Machine-learning estimates, not calculations

Within ML-predicted r²SCAN+rVV10, Imma BaAg2(011) on Pm-3m ThRh3(110) is found to have an ideal work of separation (W_sep) of 2.4 J m⁻².
Within ML-predicted r²SCAN+rVV10, Mo₅Ge₃(110) (I4/mcm)/SiO₂(100) (I4̄2d) (remark: this method failed a lab check: work of separation) is found to have an ideal work of separation (W_sep) of 2.5 J m⁻².
Within ML-predicted r²SCAN+rVV10, Ta₅Si₃(101) (I4/mcm)/NiGe(001) (Pnma) is found to have an ideal work of separation (W_sep) of 3.6 J m⁻².
Al3Sc(111) on ZnTiO3(0001) (ilmenite structure) was studied in ML-predicted r²SCAN+rVV10 (remark: this method failed a lab check: a work of adhesion's change between two substrates), where its separation work equals 1.3 J m⁻².
Hf₅Ge₃(101̄0) (P6₃/mcm)/Ti₂O(0001) (P3̄m1) was studied in ML-predicted r²SCAN+rVV10, where its ideal work of separation (W_sep) equals 4.1 J m⁻².
P63/mmc Hf(0001) on P-4m2 InGaSb2(100) [zincblende (110)] was studied in ML-predicted r²SCAN+rVV10 (remark: this method failed a lab check: work of separation), where its ideal work of separation (W_sep) equals 2.3 J m⁻².
Within ML-predicted r²SCAN+rVV10, Be(0001) on ZnF2(100) (rutile structure) (remark: this method has passed no lab check, and failed one on pairs that react) is found to have a separation work of 1.3 J m⁻².
Within ML-predicted r²SCAN+rVV10, RbTmS₂(101̄1) (R3̄m)/SnO₂(100) (P4₂/mnm) is found to have an ideal work of separation (W_sep) of 0.7 J m⁻².
Within ML-predicted r²SCAN+rVV10, NiF₂(100) (P4₂/mnm)/AlP(110) (F4̄3m) is found to have an ideal work of separation (W_sep) of 1.1 J m⁻².
Within ML-predicted r²SCAN+rVV10, KDyS₂(101̄4) (R3̄m)/Sc₂Te₃(001) (Fddd) is found to have an ideal work of separation (W_sep) of 0.5 J m⁻².
WSi₂(101) (I4/mmm)/CoSi(111) (P2₁3) was studied in ML-predicted r²SCAN+rVV10, where its ideal work of separation (W_sep) equals 3.9 J m⁻².
Within ML-predicted r²SCAN+rVV10, LaPd₃(111) (Pm3̄m)/Pd(100) (Fm3̄m) is found to have an ideal work of separation (W_sep) of 3.2 J m⁻².
Within ML-predicted r²SCAN+rVV10, Co(100) (Fm3̄m)/GaN(101̄0) (P6₃mc) (remark: this method failed a lab check: work of separation) is found to have an ideal work of separation (W_sep) of 2.4 J m⁻².
WSe₂(0001) (P6₃/mmc)/BaWO₄(101) (I4₁/a) was studied in ML-predicted r²SCAN+rVV10, where its ideal work of separation (W_sep) equals 0.3 J m⁻².
Within ML-predicted r²SCAN+rVV10, PtSn(101̄0) (P6₃/mmc)/HfIr₃(110) (Pm3̄m) is found to have an ideal work of separation (W_sep) of 3.7 J m⁻².
Ti₂GaN(0001) (P6₃/mmc)/LiPd(0001) (P6̄m2) was studied in ML-predicted r²SCAN+rVV10, where its ideal work of separation (W_sep) equals 4.4 J m⁻².
Within ML-predicted r²SCAN+rVV10, Cr₃C₂(001) (Pnma)/SrNbO₃(100) (Pnma) is found to have an ideal work of separation (W_sep) of 2.9 J m⁻².
Fm-3m ThP(100) on P63/mmc Sc2O2S(0001) was studied in ML-predicted r²SCAN+rVV10 (remark: this method failed a lab check: work of separation), where its ideal work of separation (W_sep) equals 0.9 J m⁻².
Within ML-predicted r²SCAN+rVV10, ScB₂(101̄1) (P6/mmm)/Nb₅Se₄(110) (I4/m) is found to have an ideal work of separation (W_sep) of 1.8 J m⁻².
P6/mmm NbAu2(10-10) on R-3m PdCoO2(01-12) was studied in ML-predicted r²SCAN+rVV10, where its ideal work of separation (W_sep) equals 3.9 J m⁻².
Within ML-predicted r²SCAN+rVV10, Mo₂GaC(0001) (P6₃/mmc)/Ir₄Si₅(001) (P2₁/m) is found to have an ideal work of separation (W_sep) of 4.6 J m⁻².
BaPd(010) (Cmcm)/TaAs₂(101̄) (C2/m) was studied in ML-predicted r²SCAN+rVV10, where its ideal work of separation (W_sep) equals 1.5 J m⁻².
Within ML-predicted r²SCAN+rVV10, In(101) bonded to scheelite-structured LiYF₄(101) (remark: this method failed a lab check: a work of adhesion's change between two substrates) is found to have a separation work of 0.3 J m⁻².
Rh(111) (Fm3̄m)/LaCuO₂(011̄2) (R3̄m) was studied in ML-predicted r²SCAN+rVV10 (remark: this method failed a lab check: work of separation), where its ideal work of separation (W_sep) equals 1.6 J m⁻².
PbTiO₃(100) (P4mm)/Sb₂Se₃(101) (Pnma) was studied in ML-predicted r²SCAN+rVV10, where its ideal work of separation (W_sep) equals 0.5 J m⁻².
Within ML-predicted r²SCAN+rVV10, SrCaSi(001) (Pnma)/Te₃SeO₈(001) (P1̄) is found to have an ideal work of separation (W_sep) of 1.1 J m⁻².
BaAl₂O₄(0001) (P6₃22)/SrMnO₃(111) (Pm3̄m) was studied in ML-predicted r²SCAN+rVV10, where its ideal work of separation (W_sep) equals 2.1 J m⁻².
Ni₃Se₂(101̄1) (R32)/FeSi(110) (P2₁3) was studied in ML-predicted r²SCAN+rVV10 (remark: this method failed a lab check: work of separation), where its ideal work of separation (W_sep) equals 1.8 J m⁻².
Within ML-predicted r²SCAN+rVV10, WB₂(0001) (P6₃/mmc)/Co(111) (Fm3̄m) is found to have an ideal work of separation (W_sep) of 5.4 J m⁻².
Within ML-predicted r²SCAN+rVV10, P6/mmm ScB2(0001) on P4/mbm V3B2(201) is found to have an ideal work of separation (W_sep) of 6.1 J m⁻².
Within ML-predicted r²SCAN+rVV10, MnSb(101̄0) (P6₃/mmc)/Nb₅Si₃(110) (I4/mcm) is found to have an ideal work of separation (W_sep) of 2.6 J m⁻².
I41/amd SrCu2O2(101) on R-3m BaTiF6(11-20) was studied in ML-predicted r²SCAN+rVV10, where its ideal work of separation (W_sep) equals 0.6 J m⁻².